Rough figures, taken from calculations and perturbed at random

Within approximate hybrid DFT (HSE06), a Ge–S defect pair (Ge_Ga–S_N) in α-GaN is found to have a complex binding energy for Ge_Ga^+ + S_N^+ → (Ge_Ga–S_N)^2+ (energy cost of separating the pair) of -1.06 eV.

N on Si's site next to Zn on Si's site in diamond cubic Si (space group Fd-3m) was studied in approximate hybrid DFT (HSE06), where its complex binding energy for E_F at the VBM (energy cost of separating the pair) equals 1.82 eV.

C on Si's site next to a vacancy of Si in alpha-quartz SiO2 (space group P3221) was studied in approximate hybrid DFT (HSE06) (remark: the host may rearrange around C_Si–v_Si(-1); C_Si–v_Si can rearrange into a lower defect), where its complex binding energy for C_Si^0 + V_Si^- → (C_Si–V_Si)^- (energy cost of separating the pair) equals 0.92 eV.

Interstitial vanadium diffusion in 4H-SiC (space group P6_3mc) (charge state +2, unpaired electrons: 3) was studied in approximate DFT (r2SCAN), where its barrier to migration along the (0 0 1) plane equals 2.98 eV.

Within approximate hybrid DFT (HSE06), an Al–S defect pair (Al_Ge–S_Ge) in diamond-cubic Ge is found to have a (0/-) CTL below the CBM of 0.05 eV.

Si on Ga's site next to Zn on Ga's site in zinc-blende GaP (space group F-43m) was studied in approximate hybrid DFT (HSE06), where its complex binding energy for Si_Ga^+ + Zn_Ga^- → (Si_Ga–Zn_Ga)^0 (energy cost of separating the pair) equals 0.38 eV.

Within approximate hybrid DFT (HSE06), a N atom occupying an O lattice site in rutile SnO2 (remark: N_O(+5) can rearrange into a lower defect; N_O(+5) may not be converged; N_O(+4) may not be converged; the host may rearrange around N_O(+4); the host may rearrange around N_O(+5)) is found to have a (5+/4+) CTL below the CBM of 2.11 eV.

Within approximate hybrid DFT (HSE06), a Cl–vacancy defect pair (Cl_S–V_S) in 2H-WS2 (space group P6_3/mmc) is found to have a (0/-) CTL above the VBM of 1.64 eV.

A vacancy of Si next to interstitial H in Si2N2O (space group Cmc21) was studied in approximate hybrid DFT (HSE06) (remark: the host may rearrange around v_Si–H_i(-1)), where its (-/2-) CTL above the VBM equals 2.92 eV.

Within approximate hybrid DFT (HSE06), a Si–Li defect pair (Si_As–Li_i) in zinc-blende GaAs is found to have a complex binding energy for Si_As^- + Li_i^+ → (Si_As–Li_i)^0 (energy cost of separating the pair) of 1.05 eV.

Interstitial Mo (Mo_i) diffusion in monoclinic HfO2 (space group P2_1/c) (charge state +2, unpaired electrons: 2) was studied in approximate DFT (r2SCAN), where its migration energy (E_m) parallel to [1 0 1] equals 2.89 eV.

Ca on Zr's site next to N on O's site in monoclinic ZrO2 (space group P21/c) was studied in approximate hybrid DFT (HSE06) (remark: the host may rearrange around Ca_Zr–N_O(0); Ca_Zr–N_O(-1) has rearranged away from the named sites; the host may rearrange around Ca_Zr–N_O(-1)), where its (0/-) CTL above the VBM equals 2.15 eV.

A vacancy–H defect pair (V_N–H_i) in h-BN was studied in approximate hybrid DFT (HSE06), where its (2+/0) CTL below the CBM equals 4.41 eV.

Sn on Ga's site next to W on In's site in InGaZnO4 (space group P2/m) (an ordered alloy) was studied in approximate hybrid DFT (HSE06) (remark: Sn_Ga–W_In(+2) can rearrange into a lower defect), where its complex binding energy for neutral pair from neutral constituents (energy cost of separating the pair) equals 0.2 eV.

A Sc–Y defect pair (Sc_Al–Y_Al) in wurtzite AlN was studied in approximate hybrid DFT (HSE06), where its complex binding energy for neutral pair from neutral constituents (energy cost of separating the pair) equals 0.59 eV.

A C–Si defect pair (C_O–Si_In) in bixbyite In2O3 was studied in approximate hybrid DFT (HSE06) (remark: C_O–Si_In(+3) has rearranged away from the named sites), where its complex binding energy for E_F at the CBM (energy cost of separating the pair) equals 1.47 eV.

A Cu–Na defect pair (Cu_Zn–Na_Zn) in wurtzite ZnO was studied in approximate hybrid DFT (HSE06) (remark: a level of Na_Zn may be missing), where its complex binding energy for Cu_Zn^+ + Na_Zn^- → (Cu_Zn–Na_Zn)^0 (energy cost of separating the pair) equals 0.6 eV.

A Hf–O defect pair (Hf_Ga–O_i) in monoclinic Ga2O3 was studied in approximate hybrid DFT (HSE06), where its (+/-) CTL below the CBM equals 1.63 eV.

Within approximate hybrid DFT (HSE06), Mg on Al's site next to N on O's site in α-Al2O3 (space group R-3c) is found to have a complex binding energy for Mg_Al^- + N_O^0 → (Mg_Al–N_O)^- (energy cost of separating the pair) of -0.4 eV.

Ag migration by the interstitial mechanism in Si3N4 (space group P63/m) (β-phase, charge +1) was studied in approximate DFT (r2SCAN), where its migration energy (E_m) parallel to [0 0 1] equals 0.06 eV.

V_Se-mediated N_Se diffusion in zinc-blende ZnSe (space group F-43m) (charge state -1) was studied in approximate hybrid DFT (HSE06), where its migration barrier in all three dimensions equals 3.13 eV.

A Ga–Ga defect pair (Ga_Ge–Ga_Ge) in rutile GeO2 was studied in approximate hybrid DFT (HSE06), where its complex binding energy for Ga_Ge^0 + Ga_Ge^0 → (Ga_Ge–Ga_Ge)^0 (energy cost of separating the pair) equals -0.11 eV.

An Al–Ti defect pair (Al_Si–Ti_Hf) in hafnon (HfSiO4) was studied in approximate hybrid DFT (HSE06), where its (2+/+) CTL above the VBM equals 0.23 eV.

Interstitial Ag (Ag_i) diffusion in fluorite-type CaF2 (space group Fm-3m) (charge state 0, unpaired electrons: 1) was studied in approximate DFT (r2SCAN), where its migration barrier in all three dimensions equals 1.03 eV.

A N–H defect pair (N_O–H_i) in anatase (TiO2) was studied in approximate hybrid DFT (HSE06) (remark: N_O–H_i(+6) may not be converged), where its (6+/0) CTL above the VBM equals 2.06 eV.

Hf migration by the interstitial mechanism in AlAs (space group F-43m) (zinc-blende, charge +1, unpaired electrons: 3) was studied in approximate DFT (r2SCAN) (remark: If the spin changes on the way, to 1 unpaired electrons, the barrier in r2SCAN could be as low as 1.39 eV), where its migration barrier in all three dimensions equals 2.35 eV.

Ga migration by the interstitial mechanism in Y2O3 (space group Ia-3) (bixbyite, charge +3) was studied in approximate DFT (r2SCAN), where its migration barrier in all three dimensions equals 0.82 eV.

V_O-mediated N_O diffusion in bixbyite Sc2O3 (space group Ia-3) (charge state +1) was studied in approximate DFT (r2SCAN), where its migration barrier in all three dimensions equals 1.14 eV.

Within approximate hybrid DFT (HSE06), a Ga–Ga defect pair (Ga_Hf–Ga_Hf) in ordered Hf0.5Zr0.5O2 (space group Pc) (ordered alloy) (remark: the host may rearrange around Ga_Hf–Ga_Hf(+1); a lower state of Ga_Hf–Ga_Hf(+1) may be missing; the host may rearrange around Ga_Hf(+1)) is found to have a complex binding energy for Ga_Hf^0 + Ga_Hf^+ → (Ga_Hf–Ga_Hf)^+ (energy cost of separating the pair) of 1.97 eV.